Estimated by a model fitted to DFT

Task: estimate the ML-estimated HSE06 result for Mg on Ga's site next to Mo on Ga's site in β-Ga2O3.
Answer: binding energy (positive if they attract) (Fermi level at the conduction band's bottom) 0.02 eV

Task: estimate the estimated HSE06 result for W on Ga's site next to interstitial Li in wurtzite GaN.
Answer: binding energy (attraction positive) for W_Ga(0) + Li_i(+1) + e⁻ → W_Ga–Li_i(0) 0.5 eV

Q: What does ML-predicted HSE06 give for nitrogen in place of one oxygen atom next to niobium replacing a titanium atom in antiferrodistortive SrTiO3?
A: The pair binding energy at total charge +6 is -0.12 eV.

Q: What does ML-predicted HSE06 give for a single Cr interstitial as a nearest neighbour of a single As atom replacing O in bixbyite In2O3?
A: The binding energy, neutral complex from neutral partners is 1.6 eV.

Q: What does ML-predicted HSE06 give for Lu on Hf's site next to a vacancy of Hf in monoclinic HfO2?
A: The Fermi-level-dependent binding energy at the conduction band's bottom is -0.67 eV.

Q: What does ML-HSE06 give for the Mn_i defect with Ni substituting for Si as its nearest neighbour in 4H-SiC?
A: The pair binding energy (Ni_Si(-1) + Mn_i(+1) → Ni_Si–Mn_i(0)) is 2.11 eV.

Task: estimate the ML-predicted HSE06 result for the Be_Ge-H_i complex in germanium.
Answer: binding energy, neutral complex from neutral partners 1.79 eV

Task: estimate the ML-predicted HSE06 result for a single Na atom replacing Mg next to interstitial Mn in MgO in Fm-3m.
Answer: binding energy evaluated at the valence band's top 1.7 eV